Task: estimate the ML-r2SCAN result for Mn7Ni2Zr3 [R-3m, rhombohedral].
Answer: formation energy per atom -0.15 eV/atom

Q: What does ML-r2SCAN give for Au7BiLa2Mg [P1, triclinic]?
A: The bulk modulus B0 is 83 GPa.

Task: estimate the ML-r2SCAN result for AuPd21Pt6Sn [I4mm, tetragonal].
Answer: estimated VBM–CBM gap 0.00 eV

Task: estimate the ML-r2SCANh result for BeGa2Hg3S3Te4 [P-43m, cubic].
Answer: formation energy per atom -0.45 eV/atom